Estimates for ideal, clean interfaces

Formula, Method, Work of separation [J/m²]
P4/mbm YB₄(100) on a Pbcn V₂C(010) substrate, surrogate r²SCAN+rVV10, 3.2
C2/m Sb₂AsS₂(201̄) on a Pnma Sb₂S₃(100) substrate, surrogate r²SCAN+rVV10, 0.3
R3̄c Zr₃O(0001) on a P6₃/mmc Ho(0001) substrate, surrogate r²SCAN+rVV10, 3
Fddd InOF(101) on a F4̄3m AlSb(110) substrate, surrogate r²SCAN+rVV10, 1.5